Estimated by a model fitted to DFT

β-gallia, La–Fe complex (La_Ga–Feᵢ) / estimated HSE06 (remark: shallow levels aren't counted) / trap depth Ec − Et (+/0) 0.5 eV
α-quartz silicon dioxide (#154), P–S complex (P_O–S_O) / surrogate HSE06 (remark: shallow levels aren't counted) / trap depth Ec − Et (3+/2+) 7.14 eV